According to ML-r²SCAN, Ni3Cu3CoV7Ti6 (P4/mmm, #123) has a resistivity ρ at 300 K of 65 μΩ·cm. At the ML-r²SCAN level, YBa2O3F (P4/nmm, #129) shows an electronic part of the relative permittivity (εel) of 3.49. According to ML-PBEsol, Rh3TaTe (P4/nmm, #129) has a shear modulus of 44.9 GPa. At the ML-r²SCAN level, AmAlBa2O5 (P2_1, #4) shows a me* of 14.3 mₑ. At the ML-r²SCAN level, a (100) slab of Zn3Rh2 (P-1, #2) shows a work function Φ of 4.50 eV. At the ML-r²SCAN+rVV10 level, sodium(110) on an osmium dioxide (110) substrate (remark: this method failed a lab check) shows a work of separation W_sep of 2.24 J/m^2. According to an ML model of a learned potential, silicon tantalum yttrium oxynitride glass (Ta/(Si+Ta+Y) = 0.19, Y/(Si+Ta+Y) = 0.07, N/(N+O) = 0.4) has a density (d) of 4.00 g/cm³. According to ML-r²SCAN, ZrY5La3O14 (P321, #150) has a bulk elastic modulus of 138 GPa. According to ML-r²SCAN, largely disordered CaW/alumina (remark: a learned potential made the glass) has a work of adhesion Wad for rigid separation of 3.51 J/m^2. At the ML-HSE06 + SOC level, the In0.9375Ga0.0625P0.4375Sb0.5625/In0.875Ga0.125As0.3125P0.6875 interface, pseudomorphic on Al0.6875Ga0.3125Sb(001) (remark: this method failed a lab check) shows a conduction band offset (In0.875Ga0.125As0.3125P0.6875 relative to In0.9375Ga0.0625P0.4375Sb0.5625) of -0.19 eV. According to ML-r²SCAN, HfSe (P6_3/mmc, #194) has an estimated band gap of 0.00 eV. According to ML-r²SCAN+rVV10, iron(110) on a ditantalum boride (101) substrate (remark: this method failed a lab check) has a work of separation W_sep of 4.61 J/m^2. At the ML-r²SCAN with HSE06's shift level, amorphous Cr85Y15 oxide (remark: a learned potential made the glass; this method failed a lab check) shows an estimated E_Tauc of 3.79 eV. According to ML-r²SCAN, the Ba–Sc antisite pair in Sc23Ba6 (Fm-3m, #225) (charge: 0) has a site-exchange energy for two neighboring atoms of 0.96 eV. According to an ML model of a dielectric-dependent hybrid + SOC, the barium stannate/Ba0.5Ca0.5ZrO3 interface, pseudomorphic on Sr0.5Pb0.5HfO3(001) (remark: this method failed a lab check) has a conduction band offset (Ba0.5Ca0.5ZrO3 relative to BaSnO3) of 2.48 eV. At the ML-r²SCAN with HSE06 band edges level, the pentatungsten trisilicide/silicon(100) metal-semiconductor junction, with In segregation (remark: this method failed a lab check) shows a Schottky barrier to the conduction band of 0.59 eV. According to ML-r²SCAN+rVV10, P213 CoSi(100) on Pnma Ca2Ge(001) (remark: this method failed a lab check) has a work of separation W_sep of 1.90 J/m^2. According to ML-r²SCAN, Pb and Sn on each other's sites in Pb2SnO4 (P42/mbc) (charge: 0) has a site-exchange energy for two neighboring atoms of 2.26 eV. According to ML-r²SCAN, the Ca–Ir antisite pair in PdIrCa4 (C2/c, #15) (charge: 0) has a site-exchange energy for two neighboring atoms of 2.58 eV. According to ML-HSE06, the S_F defect in (pentafluorophenyl)silver(I) (Cmcm, #63) (remark: further charges may be stable) has an acceptor ionization energy (0/−1) of 1.87 eV. At the ML-r²SCAN with hybrid band edges level, ScYO3 on top of monolayer molybdenum ditelluride (remark: a learned potential made the glass; this method failed a lab check) shows a ΔEc (barrier for electrons) of 2.75 eV. According to ML-r²SCAN+rVV10, In0.54Zn0.37W0.09O1.45 glass (remark: a learned potential made the glass) has an energy of formation of -1.78 eV per atom. According to ML-r²SCAN, Se0.89Sb0.06Ge0.05 glass (remark: a learned potential made the glass) has a zero-frequency dielectric constant of 9.9. According to ML-r²SCAN+rVV10, SrCaMgAs2 (Cmc21) (at 300 K) has a monoisotopic lattice thermal conductivity of 2.93 W/m·K. According to ML-r²SCAN+rVV10, Ir(001) on IrSi(011) (MnP structure) (remark: this method failed a lab check) has a work of separation W_sep of 4.52 J/m^2. According to ML-r²SCAN, La8Zn3Sn9Au4 (Pnma) has an estimated band gap of 0.00 eV. According to ML-r²SCAN, Ca2Zn4In3Ga (P-4m2) has a plasma frequency of 5.99 eV. At the ML model of a dielectric-dependent hybrid + SOC level, NaTaO3/CaHf0.25Sn0.75O3 on SrTiO3(001) (remark: this method failed a lab check) shows a valence band offset (NaTaO3 relative to CaHf0.25Sn0.75O3) of 0.33 eV. At the ML-PBEsol + SOC level, Zn2La (P6/mmm, #191) shows a resistivity ρ at 300 K of 63 μΩ·cm. At the ML-r²SCAN+rVV10 level, 2L-ZrTiS4 (remark: this method failed a lab check) shows an ideal work of separation of 0.296 J/m^2. At the ML-HSE06 level, AlCrN2 (I-42d, #122) (remark: without LO-TO splitting) shows a maximum zone-center phonon frequency (no LO-TO splitting) of 794 cm⁻¹. According to ML-r²SCAN, the Fe3Ge/zinc oxide (000-1) metal-semiconductor junction has an interface energy per unit area of 1.91 J/m^2.